Output of a DFT surrogate (not simulated directly):

ML-r2SCAN predicts that Th$_2$MgN$_3$ (space group Immm, no. 71) has a bulk elastic modulus of 168 GPa.
ML-r2SCAN+rVV10 gives BiSr$_3$P (space group Pm$\bar{3}$m, no. 221) an effective mass of a hole (m*$_h$) of 0.32 m0.
ML-r2SCAN+rVV10 gives the (01$\bar{1}$2) surface plane of PbY$_2$At$_2$ (space group R$\bar{3}$m, no. 166) a surface formation energy of 0.4 J/m².
ML-r2SCAN with HSE06 band edges predicts that Se vacancy in K3ZrH3Se6 (space group R3m) (in the growth that favours it most) (remark: further charges may be stable) has a defect formation energy E^f for a mid-gap Fermi level of 0.6 eV.
ML-HSE06 predicts that AuFe(SO4)2·H2O (space group P21/m) has a clamped-ion dielectric permittivity ε(∞) of 3.2.
an ML model of the study of a defect (r2SCAN, against HSE06's band edges) gives a Mn substitutional on Mg in ordered inverse spinel In$_2$MgO$_4$ (space group P4$_1$22, no. 91) (remark: further charges may be stable) a ΔH$_f$ of the defect at E$_F$ = E$_{VBM}$ + E$_g$/2 in its most favorable growth limit of -1.4 eV.
ML-r2SCAN gives a dilute Bi impurity in Zr (space group P6$_3$/mmc, no. 194) a heat of solution ΔH$_{sol}$ from the pure element of -0.9 eV.
ML-HSE06 with spin–orbit coupling gives In$_{0.25}$Al$_{0.125}$Ga$_{0.625}$N/Ga$_{0.875}$Al$_{0.125}$N grown on In$_{0.125}$Ga$_{0.875}$N(0001) (remark: this method failed a lab check) a valence band offset (In$_{0.25}$Al$_{0.125}$Ga$_{0.625}$N relative to Al$_{0.125}$Ga$_{0.875}$N) of 0.2 eV.
ML-r2SCAN gives Al and Sc on each other's sites in ScAl7N8 (space group Cm) (charge: 0) a total energy change on exchanging the positions of two nearby atoms of -0.7 eV.
ML-r2SCAN+rVV10 with HSE06 band edges predicts that the thorium dioxide (110)–zinc(0001) interface has an n-type Schottky barrier of 2.8 eV.
ML-r2SCAN gives In$_3$ON$_2$ (space group C2/m, no. 12) a bulk elastic modulus of 136 GPa.
ML-r2SCAN+rVV10 with HSE06 band edges predicts that tetragonal AlInP$_2$(001) [zincblende (100)]/cubic gallium arsenide (110) has a valence band offset (AlInP$_2$ relative to GaAs) of -0.6 eV.